crystal, symmetry, method, remark, result
GaNi2YSr2O7, Ima2, ML-r2SCAN+U, without LO-TO splitting, top optical phonon 741 cm⁻¹
ErKS2, P2_12_12, ML-r2SCAN+rVV10, -, mean electron mass 0.59 electron masses
TaMoN on top of GaN(000-1), -, ML-r2SCAN, -, interface energy -0.28 J/m²
"glassy Ta–Al–O–N (30.2 at.% Ta, 6.2 at.% Al, 21.6 at.% O and 42 at.% N)", -, ML-r2SCAN, a learned potential made the glass, static dielectric constant 23.5